Machine-learning estimates for real and hypothetical materials.

amorphous 78SiO<sub>2</sub>–12.8P<sub>2</sub>O<sub>5</sub>–9.1Y<sub>2</sub>O<sub>3</sub> (mol%) by ML-r2SCAN with HSE06's shift (remark: a learned potential made the glass; this method failed a lab check) -> predicted optical band gap E<sub>g</sub> from the Tauc plot 6.95 eV
amorphous 70TiO<sub>2</sub>–30GeO<sub>2</sub> (mol%) by ML-r2SCAN with HSE06's shift (remark: a learned potential made the glass; this method failed a lab check) -> predicted optical band gap E<sub>g</sub> from the Tauc plot 4.21 eV
amorphous Ge<sub>39</sub>Sb<sub>20</sub>Se<sub>41</sub> by ML-r2SCAN with HSE06's shift (remark: a learned potential made the glass; this method failed a lab check) -> predicted optical band gap E<sub>g</sub> from the Tauc plot 0.59 eV
amorphous Ge<sub>20</sub>Sb<sub>18</sub>Te<sub>62</sub> by ML-r2SCAN with HSE06's shift (remark: a learned potential made the glass; this method failed a lab check) -> predicted optical band gap E<sub>g</sub> from the Tauc plot 0.55 eV
amorphous 50.3ZrO<sub>2</sub>–17.2Al<sub>2</sub>O<sub>3</sub>–15.2Y<sub>2</sub>O<sub>3</sub>–17.2GeO<sub>2</sub> (mol%) by ML-r2SCAN with HSE06's shift (remark: a learned potential made the glass; this method failed a lab check) -> predicted optical band gap E<sub>g</sub> from the Tauc plot 5.36 eV
amorphous 79.5HfO<sub>2</sub>–11.4Al<sub>2</sub>O<sub>3</sub>–9Ta<sub>2</sub>O<sub>5</sub> (mol%) by ML-r2SCAN with HSE06's shift (remark: a learned potential made the glass; this method failed a lab check) -> predicted optical band gap E<sub>g</sub> from the Tauc plot 5.07 eV
amorphous Mo22Ge25Se37Te16 by ML-r2SCAN with HSE06's shift (remark: a learned potential made the glass; this method failed a lab check) -> predicted optical band gap E<sub>g</sub> from the Tauc plot 1.32 eV
amorphous Si85Fe15 oxynitride with 87% N by ML-r2SCAN with HSE06's shift (remark: a learned potential made the glass; this method failed a lab check) -> predicted optical band gap E<sub>g</sub> from the Tauc plot 3.81 eV
amorphous Ge<sub>18</sub>Sn<sub>13</sub>Se<sub>69</sub> by ML-r2SCAN with HSE06's shift (remark: a learned potential made the glass; this method failed a lab check) -> predicted optical band gap E<sub>g</sub> from the Tauc plot 1.37 eV
amorphous 70.1SiO<sub>2</sub>–22.7Bi<sub>2</sub>O<sub>3</sub>–7.1Ga<sub>2</sub>O<sub>3</sub> (mol%) by ML-r2SCAN with HSE06's shift (remark: a learned potential made the glass; this method failed a lab check) -> predicted optical band gap E<sub>g</sub> from the Tauc plot 4.31 eV
amorphous 66.7ZrO<sub>2</sub>–17.3La<sub>2</sub>O<sub>3</sub>–16Y<sub>2</sub>O<sub>3</sub> (mol%) by ML-r2SCAN with HSE06's shift (remark: a learned potential made the glass; this method failed a lab check) -> predicted optical band gap E<sub>g</sub> from the Tauc plot 5.23 eV
amorphous 51.8TeO<sub>2</sub>–44.6SiO<sub>2</sub>–3.6Al<sub>2</sub>O<sub>3</sub> (mol%) by ML-r2SCAN with HSE06's shift (remark: a learned potential made the glass; this method failed a lab check) -> predicted optical band gap E<sub>g</sub> from the Tauc plot 3.82 eV
amorphous P29Al25Hf23Ti23 oxide by ML-r2SCAN with HSE06's shift (remark: a learned potential made the glass; this method failed a lab check) -> predicted optical band gap E<sub>g</sub> from the Tauc plot 4.41 eV
amorphous 83HfO<sub>2</sub>–17MgO (mol%) by ML-r2SCAN with HSE06's shift (remark: a learned potential made the glass; this method failed a lab check) -> predicted optical band gap E<sub>g</sub> from the Tauc plot 5.55 eV
amorphous 61ZnO–39SiO<sub>2</sub> (mol%) by ML-r2SCAN with HSE06's shift (remark: a learned potential made the glass; this method failed a lab check) -> predicted optical band gap E<sub>g</sub> from the Tauc plot 3.71 eV
amorphous Mg54B35Zr9Te2 oxide by ML-r2SCAN with HSE06's shift (remark: a learned potential made the glass; this method failed a lab check) -> predicted optical band gap E<sub>g</sub> from the Tauc plot 5.51 eV
amorphous 69.4Al<sub>2</sub>O<sub>3</sub>–19.8GeO<sub>2</sub>–10.8B<sub>2</sub>O<sub>3</sub> (mol%) by ML-r2SCAN with HSE06's shift (remark: a learned potential made the glass; this method failed a lab check) -> predicted optical band gap E<sub>g</sub> from the Tauc plot 5.11 eV
amorphous 86.4TiO<sub>2</sub>–13.6Ta<sub>2</sub>O<sub>5</sub> (mol%) by ML-r2SCAN with HSE06's shift (remark: a learned potential made the glass; this method failed a lab check) -> predicted optical band gap E<sub>g</sub> from the Tauc plot 4.10 eV
amorphous 37.9Ta<sub>2</sub>O<sub>5</sub>–62.1ZrO<sub>2</sub> (mol%) by ML-r2SCAN with HSE06's shift (remark: a learned potential made the glass; this method failed a lab check) -> predicted optical band gap E<sub>g</sub> from the Tauc plot 4.77 eV
amorphous Si93Al7 oxynitride with 21% N by ML-r2SCAN with HSE06's shift (remark: a learned potential made the glass; this method failed a lab check) -> predicted optical band gap E<sub>g</sub> from the Tauc plot 5.88 eV
amorphous In89Si6W5 oxide by ML-r2SCAN with HSE06's shift (remark: a learned potential made the glass; this method failed a lab check) -> predicted optical band gap E<sub>g</sub> from the Tauc plot 2.55 eV
amorphous 48HfO<sub>2</sub>–30ZnO–22WO<sub>3</sub> (mol%) by ML-r2SCAN with HSE06's shift (remark: a learned potential made the glass; this method failed a lab check) -> predicted optical band gap E<sub>g</sub> from the Tauc plot 4.18 eV
amorphous 47TiO<sub>2</sub>–43HfO<sub>2</sub>–10SrO (mol%) by ML-r2SCAN with HSE06's shift (remark: a learned potential made the glass; this method failed a lab check) -> predicted optical band gap E<sub>g</sub> from the Tauc plot 4.28 eV
amorphous As<sub>47</sub>P<sub>4</sub>Se<sub>49</sub> by ML-r2SCAN with HSE06's shift (remark: a learned potential made the glass; this method failed a lab check) -> predicted optical band gap E<sub>g</sub> from the Tauc plot 1.39 eV
amorphous Hf<sub>0.79</sub>Zr<sub>0.21</sub>O<sub>0.878</sub>N<sub>0.748</sub> by ML-r2SCAN with HSE06's shift (remark: a learned potential made the glass; this method failed a lab check) -> predicted optical band gap E<sub>g</sub> from the Tauc plot 3.19 eV
amorphous P<sub>0.61</sub>La<sub>0.39</sub>O<sub>0.687</sub>N<sub>0.949</sub> by ML-r2SCAN with HSE06's shift (remark: a learned potential made the glass; this method failed a lab check) -> predicted optical band gap E<sub>g</sub> from the Tauc plot 4.26 eV
amorphous 69Al<sub>2</sub>O<sub>3</sub>–31La<sub>2</sub>O<sub>3</sub> (mol%) by ML-r2SCAN with HSE06's shift (remark: a learned potential made the glass; this method failed a lab check) -> predicted optical band gap E<sub>g</sub> from the Tauc plot 6.01 eV
amorphous 48.6HfO<sub>2</sub>–43.2ZrO<sub>2</sub>–8.1Al<sub>2</sub>O<sub>3</sub> (mol%) by ML-r2SCAN with HSE06's shift (remark: a learned potential made the glass; this method failed a lab check) -> predicted optical band gap E<sub>g</sub> from the Tauc plot 5.28 eV
amorphous 72.6ZnO–17.2Bi<sub>2</sub>O<sub>3</sub>–10.2Ga<sub>2</sub>O<sub>3</sub> (mol%) by ML-r2SCAN with HSE06's shift (remark: a learned potential made the glass; this method failed a lab check) -> predicted optical band gap E<sub>g</sub> from the Tauc plot 2.96 eV
amorphous Si<sub>0.74</sub>Te<sub>0.26</sub>O<sub>1.128</sub>N<sub>0.581</sub> by ML-r2SCAN with HSE06's shift (remark: a learned potential made the glass; this method failed a lab check) -> predicted optical band gap E<sub>g</sub> from the Tauc plot 3.46 eV
amorphous 63.5HfO<sub>2</sub>–30.7SiO<sub>2</sub>–5.8Al<sub>2</sub>O<sub>3</sub> (mol%) by ML-r2SCAN with HSE06's shift (remark: a learned potential made the glass; this method failed a lab check) -> predicted optical band gap E<sub>g</sub> from the Tauc plot 5.80 eV
amorphous 85.4SiO<sub>2</sub>–12.4Al<sub>2</sub>O<sub>3</sub>–2.2GeO<sub>2</sub> (mol%) by ML-r2SCAN with HSE06's shift (remark: a learned potential made the glass; this method failed a lab check) -> predicted optical band gap E<sub>g</sub> from the Tauc plot 6.42 eV